Machine-learning estimates, not calculations

## tetragonal YPO4(100) with an orthorhombic CsCuO(110) overlayer
ML-estimated r2SCAN+rVV10 results
work of separation: 0.3 J/m²

## orthorhombic Ag2BaSnS4(001) with an orthorhombic Mo2C(111) overlayer
ML-estimated r2SCAN+rVV10 results
remark: this method failed a lab check: work of separation
work of separation: 2.2 J/m²

## cubic ZnSe(110) with a cubic NbIr3(100) overlayer
ML-estimated r2SCAN+rVV10 results
remark: this method failed a lab check: work of separation
work of separation: 2.2 J/m²

## orthorhombic V3B4(001) with a tetragonal Sn(110) overlayer
ML-estimated r2SCAN+rVV10 results
work of separation: 3.1 J/m²

## rhombohedral CaPdF6(01-12) with a tetragonal Zr5Te4(110) overlayer
ML-estimated r2SCAN+rVV10 results
remark: this method failed a lab check: work of separation
work of separation: 3.3 J/m²

## tetragonal K2PtCl4(001) with a tetragonal BAsO4(100) overlayer
ML-estimated r2SCAN+rVV10 results
work of separation: 0.3 J/m²

## trigonal Ti6O(0001) with an orthorhombic YGe(010) overlayer
ML-estimated r2SCAN+rVV10 results
work of separation: 3.2 J/m²

## P63/mmc Zn(0001) on P63/mmc Ru(0001)
ML-estimated r2SCAN+rVV10 results
work of separation: 4 J/m²